# Learned estimates of DFT results for materials that may not exist

Calculations on Ti5La5KO18 (11-20) (R3) with ML-DFT (r2SCAN) yield a valence band maximum below the vacuum level of 6.28 eV. Calculations on Sb2S3 (001) (Pnma) with ML-DFT (r2SCAN) yield a valence band maximum below the vacuum level of 5.76 eV.